Approximate values: calculated results with some random noise added.

Note that the approximate r2SCAN with HSE06 band edges p-type Schottky barrier height for IrSi deposited on InGaP₂(110) (remark: this method failed a lab check: a barrier's change between two contacts on one III–V crystal; this method failed a lab check: a barrier's change between two nitrides or other such compounds on Si or Ge) is 1.13 eV.
For reference, the approximate PBE0 (+1/0) level relative to the valence band maximum for Ga on Sn's site next to Ga on Sn's site in rutile SnO2 (P42/mnm) (remark: the host may rearrange around Ga_Sn–Ga_Sn(+1)) is 0.83 eV.
Evaluating the E_f^vac for diffusion of the Ni_Ru-V_Ru complex in hcp ruthenium metal (P6₃/mmc) with approximate DFT-r2SCAN gives about 3.1 eV.
System: interstitial sodium (Naᵢ) diffusion in diamond-cubic silicon (Fd3̄m, singly positive); functional: approximate DFT-r2SCAN; migration energy (Em) for three-dimensional transport: about 1.0 eV.
For the (+2/+1) level relative to the valence band maximum for a nearest-neighbor Oᵢ–Oᵢ pair in monoclinic zirconium dioxide, the approximate PBE0 value is 2.02 eV.
Approximate DFT-HSE06 valence band lineup (GaAs measured from Ge) for the GaAs/Ge(001) heterointerface: -0.8 eV.
For a nearest-neighbor Te_As–Ga_As pair in zinc blende gallium(III) arsenide, the pairing energy for neutral defects (> 0 is attractive) expected from approximate DFT-HSE06 is about 1.14 eV.
